Machine-learning estimates, not calculations

I4/mmm Hf3Te2(001) on Pnma PtSi(100) / ML-r²SCAN+rVV10 / work of separation: 0.6 J/m²
hexagonal Ti3SiC2(0001) deposited on cubic LuS(100) / ML-r²SCAN+rVV10 / work of separation: 2.5 J/m²
cubic Cu(110) deposited on orthorhombic LaAsTe(101) / ML-r²SCAN+rVV10 (remark: this method failed a lab check: work of separation) / work of separation: 1.2 J/m²
Im-3m V(100) on Fm-3m PbS(100) / ML-r²SCAN+rVV10 (remark: this method failed a lab check: work of separation) / work of separation: 3.4 J/m²